Predictions of a model fitted to DFT for possibly hypothetical materials.

ML-HSE run on Fe3MnTe4 (P2_1/c, No. 14) finished: high-frequency dielectric constant ε∞ = 9.4
ML-r²SCAN and r²SCAN+rVV10 run on Ba2TeF2 (I4/mmm) finished: high-frequency dielectric constant ε∞ = 4.19
ML-r²SCAN run on GeW2O8 (P-3m1) finished: high-frequency dielectric constant ε∞ = 3.52
ML-r²SCAN run on cubic perovskite H3MgNa finished: high-frequency dielectric constant ε∞ = 3.37
ML-HSE run on ZrCN2 (P21/c) finished: high-frequency dielectric constant ε∞ = 7.39
ML-r²SCAN run on ScNbO4 (P31m) finished: ε_elec from r2SCAN = 4.91
ML-r²SCAN run on CsTiN7 (P212121) finished: high-frequency dielectric constant ε∞ = 3.81
ML-r²SCAN run on LiSiPO4·H2O (Pna21) finished: high-frequency dielectric constant ε∞ = 2.32
ML-PBEsol+U run on FeNa3O3 (Cc, No. 9) finished: high-frequency dielectric constant ε∞ = 3.34
ML-HSE run on Ge2H2Si5 (Cm, No. 8) finished: high-frequency dielectric constant ε∞ = 8.6
ML-r²SCAN+U and HSE06 run on InMnO6W (P4_2nm, No. 102) finished: high-frequency dielectric constant ε∞ = 5.38
ML-r²SCAN run on K2P2S6 (P21/m) finished: high-frequency dielectric constant ε∞ = 3.75
ML-HSE run on O2U (C2/c, No. 15) finished: high-frequency dielectric constant ε∞ = 5.31
ML-r²SCAN run on BiLuO3 (Pnn2, No. 34) finished: high-frequency dielectric constant ε∞ = 4.85
ML-r²SCAN run on MoO6Sc2 (P4_2/mnm, No. 136) finished: high-frequency dielectric constant ε∞ = 5.63
ML-r²SCAN and r²SCAN+rVV10 run on Ga3PSe3 (P-1, No. 2) finished: high-frequency dielectric constant ε∞ = 7.42
ML-r²SCAN run on O5Sc2Ti (Amm2, No. 38) finished: high-frequency dielectric constant ε∞ = 4.45
ML-HSE run on AgBaLaSe2Te (Cmcm, No. 63) finished: high-frequency dielectric constant ε∞ = 6.34
ML-r²SCAN run on SrCaMn2O6 (P21/m) finished: high-frequency dielectric constant ε∞ = 8.2
ML-r²SCAN run on CsHfNaTe3 (C2/c, No. 15) finished: ε_elec from r2SCAN = 5.66
ML-r²SCAN run on NASICON-type As3O12RbZr2 finished: high-frequency dielectric constant ε∞ = 3.00
ML-PBE0 run on GaBO3 (R-3c) finished: high-frequency dielectric constant ε∞ = 3.30
ML-r²SCAN run on BeCuGeN4P (I-4, No. 82) finished: ε_elec from r2SCAN = 5.75
ML-HSE run on AlGaS10Sc2Zn4 (P3m1, No. 156) finished: high-frequency dielectric constant ε∞ = 5.50